Q: What does ML-r2SCAN+rVV10 give for amorphous gallium-antimony-sulfur (4 at.% Ga, 39 at.% Sb and 57 at.% S) (remark: a learned potential made the glass)?
A: The density (d) is 4.10 g cm⁻³.

Q: What does ML-r2SCAN+rVV10 give for amorphous indium-lead-arsenic-selenium (23 at.% In, 9 at.% Pb, 18 at.% As and 50 at.% Se) (remark: a learned potential made the glass)?
A: The density (d) is 5.59 g cm⁻³.

Task: estimate the ML-r2SCAN+rVV10 result for amorphous tellurium-sulfur (23 at.% Te and 77 at.% S) (remark: a learned potential made the glass).
Answer: density (d) 3.13 g cm⁻³

Q: What does ML-r2SCAN+rVV10 give for amorphous B/In-doped ZnO (11 cation % B and 5 cation % In) (remark: a learned potential made the glass)?
A: The density (d) is 5.29 g cm⁻³.

Q: What does ML-r2SCAN+rVV10 give for amorphous IGTO (In:Sn:Ga = 43:41:16) (remark: a learned potential made the glass)?
A: The density (d) is 6.56 g cm⁻³.

Q: What does ML-r2SCAN+rVV10 give for amorphous ITO (Sn:In = 54:46) (remark: a learned potential made the glass)?
A: The density (d) is 6.73 g cm⁻³.

Q: What does ML-r2SCAN+rVV10 give for amorphous P53In15S19Se13 (remark: a learned potential made the glass)?
A: The density (d) is 3.60 g cm⁻³.

Task: estimate the ML-r2SCAN+rVV10 result for amorphous silicon-tellurium-selenium (30 at.% Si, 57 at.% Te and 13 at.% Se) (remark: a learned potential made the glass).
Answer: density (d) 4.27 g cm⁻³

Q: What does ML-r2SCAN+rVV10 give for amorphous Hf52Ti31Zr17 oxide (remark: a learned potential made the glass)?
A: The density (d) is 7.21 g cm⁻³.

Q: What does ML-r2SCAN+rVV10 give for amorphous Ge9Se91 (remark: a learned potential made the glass)?
A: The density (d) is 4.18 g cm⁻³.

Task: estimate the ML-DFT (r2SCAN) result for amorphous nickel-copper-boron (48 at.% Ni, 32 at.% Cu and 20 at.% B) (remark: a learned potential made the glass).
Answer: density (d) 8.41 g cm⁻³

Task: estimate the ML-r2SCAN+rVV10 result for amorphous BTe7S2 (remark: a learned potential made the glass).
Answer: density (d) 4.91 g cm⁻³

Q: What does ML-r2SCAN+rVV10 give for amorphous indium-germanium-selenium (26 at.% In, 7 at.% Ge and 67 at.% Se) (remark: a learned potential made the glass)?
A: The density (d) is 5.11 g cm⁻³.

Task: estimate the ML-r2SCAN+rVV10 result for amorphous Si-Zr-Nb-O (cation ratio Si:Zr:Nb = 71:15:14) (remark: a learned potential made the glass).
Answer: density (d) 2.89 g cm⁻³

Q: What does ML-r2SCAN+rVV10 give for amorphous gallium-germanium-selenium (17 at.% Ga, 51 at.% Ge and 32 at.% Se) (remark: a learned potential made the glass)?
A: The density (d) is 5.03 g cm⁻³.

Q: What does ML-r2SCAN+rVV10 give for amorphous arsenic-selenium-sulfur (35 at.% As, 56 at.% Se and 9 at.% S) (remark: a learned potential made the glass)?
A: The density (d) is 4.21 g cm⁻³.

Q: What does ML-DFT (r2SCAN) give for amorphous molybdenum-cobalt-tungsten-boron (33 at.% Mo, 12 at.% Co, 6 at.% W and 49 at.% B) (remark: a learned potential made the glass)?
A: The density (d) is 8.92 g cm⁻³.

Q: What does ML-r2SCAN+rVV10 give for amorphous Zn/Si-doped HfO2 (11 cation % Zn and 8 cation % Si) (remark: a learned potential made the glass)?
A: The density (d) is 8.68 g cm⁻³.

Q: What does ML-r2SCAN+rVV10 give for amorphous Bi-W-Ga-Si-O (cation ratio Bi:W:Ga:Si = 67:13:12:8) (remark: a learned potential made the glass)?
A: The density (d) is 7.53 g cm⁻³.

Q: What does ML-r2SCAN+rVV10 give for amorphous germanium-tellurium-selenium (37 at.% Ge, 30 at.% Te and 33 at.% Se) (remark: a learned potential made the glass)?
A: The density (d) is 4.87 g cm⁻³.

Task: estimate the ML-r2SCAN+rVV10 result for amorphous Ge-Ta-Al-O (cation ratio Ge:Ta:Al = 48:46:6) (remark: a learned potential made the glass).
Answer: density (d) 5.60 g cm⁻³

Q: What does ML-r2SCAN+rVV10 give for amorphous Pb33.8B19O17N30.2 (remark: a learned potential made the glass)?
A: The density (d) is 6.77 g cm⁻³.

Task: estimate the ML-r2SCAN+rVV10 result for amorphous Sn31Se29In26Zn14 oxide (remark: a learned potential made the glass).
Answer: density (d) 5.83 g cm⁻³

Q: What does ML-r2SCAN+rVV10 give for amorphous Sb36As16Se48 (remark: a learned potential made the glass)?
A: The density (d) is 5.20 g cm⁻³.